- (010)-oriented Y6PtSe2S3 surface (C2/m, monoclinic): ML-DFT (PBEsol) work function 2.81 eV
- pyrite-type PdAs2(110)/tetragonal Y2BiO2(001) interface, lattice match 3: ML-r2SCAN+rVV10 (remark: this method failed a lab check) work of separation 2.47 J/m²
- YAlGe (I41md), Al and Ge on each other's sites, charge: 0: ML-r2SCAN meta-GGA energy to exchange two nearby atoms 0.80 eV
- Th2Ir3Al (R-3m, rhombohedral): ML-DFT (PBEsol) resistivity at 300 K 30.7 μΩ cm
- WCl3 (tungsten trichloride) (P-421m, tetragonal): ML-HSE06 hybrid DFT electronic permittivity 4.06
- LaAs7Pd4Au4O28 (P-1, triclinic): ML-r2SCAN meta-GGA hole mass 8.9 m_e
- Fm-3m Pt(100) on Pm-3m BaMoO3(110): ML-r2SCAN+rVV10 (remark: this method failed a lab check) work of separation 2.34 J/m²
- non-crystalline Ag4Te96 (at.%): ML-r2SCAN+rVV10 (remark: a learned potential made the glass) Young's modulus 21.2 GPa
- Ti2Zn3O7 (P2/m, monoclinic): ML-r2SCAN meta-GGA static dielectric constant 55.1
- Rh4PdPt8 (C2/m, monoclinic): ML-r2SCAN, quasi-harmonic to first order mean linear thermal expansion at 300 K by r2SCAN 9.0 10⁻⁶/K
- Ba7NiZn4 (Cm, monoclinic): ML-r2SCAN meta-GGA formation energy -0.08 eV/atom
- BaLaRhZrO6 (Pc, monoclinic): ML-r2SCAN meta-GGA static dielectric constant 23.4
- NaGe2SrO6 (C2/c), at 300 K: ML-r2SCAN+U isotopically pure lattice thermal conductivity 2.29 W/(m K)
- Se in the Ir matrix (T = 450 K): ML-r2SCAN meta-GGA free energy of segregation to grain boundaries -1.46 eV
- cubic PtP2(100)/cubic KMgF3(100) interface: ML-r2SCAN+rVV10 (remark: this method failed a lab check) work of separation 0.36 J/m²
- (10-10)-oriented ScIr3B2 surface (P6/mmm, hexagonal): ML-r2SCAN meta-GGA work function 4.65 eV